Estimated by a model fitted to DFT

- CdTe (space group F-43m), interstitial molybdenum diffusion, zinc-blende, charge 0: ML-estimated r2SCAN migration barrier 0.67 eV
- SiGe, ordered as zinc blende (the real alloy is random), F on Ge's site next to P on Si's site: ML-HSE06 (remark: shallow levels aren't counted) E_C − ε(0/-1) 0.09 eV
- α-Ge, Cr substituting for Ge immediately neighbouring one Nb atom in place of a host Ge atom: ML-HSE06 binding energy, neutral complex from neutral partners 0.35 eV
- anatase TiO2, complex of a silver atom occupying a titanium site and a Mo_Ti substitution: estimated HSE06 (remark: shallow levels aren't counted) +2/+1 level, VBM-referenced 0.95 eV
- cubic Sc2O3 (space group Ia-3), Ca on Sc's site next to Hf on Sc's site: ML-predicted HSE06 Fermi-level-dependent binding energy at mid-gap 0.33 eV
- TaC (space group Fm-3m), Si_Ta–V_Ta pair, rock-salt: ML-r2SCAN long-range migration barrier 4.7 eV
- theta-Al2O3 (space group C2/m), Y_Al substitutional defect in the first coordination shell of an interstitial Cl atom: ML-estimated HSE06 binding energy (positive if they attract) (Y_Al(0) + Cl_i(+1) → Y_Al–Cl_i(+1)) 0.48 eV
- cubic indium phosphide (space group F4̄3m, #216), As dopant on an In site complexed with interstitial vanadium: ML-predicted DFT-HSE06 E_b (As_In⁰ + vanadiumᵢ⁰ ⇌ (As_In-vanadiumᵢ)⁰, energy released on pairing) 1.09 eV
- YOF (space group R-3m), interstitial Au diffusion, rhombohedral, charge +1: estimated r2SCAN long-range migration barrier 1.39 eV
- 3C-GaP, Nb atom occupying a Ga site paired with Sc in place of one Ga atom: surrogate HSE06 (remark: shallow levels aren't counted) transition level below conduction band (0/-1) 0.14 eV
- monoclinic HfO2, complex of an extra N atom between lattice sites and Cu at an interstitial site at nearest-neighbour separation: ML-estimated HSE06 binding energy (positive if they attract) (between neutral defects) 3.28 eV
- wurtzite AlN, 1NN complex of substitutional Be on the Al site with Al substituting for N: surrogate HSE06 binding energy of the neutral pair 3.83 eV